Rough figures, taken from calculations and perturbed at random

formula & symmetry & system & method & result \\
\hline
4H-silicon carbide & - & nearest-neighbor $\mathrm{Ge_{Si}}$–$\mathrm{O_{C}}$ pair & approximate HSE06 & binding energy (positive if they attract) (between neutral defects) 0.59 eV \\
θ-Al2O3 & C2/m & Ga on Al's site next to N on O's site & approximate HSE06 & transition level above valence band (+1/0) 1.03 eV \\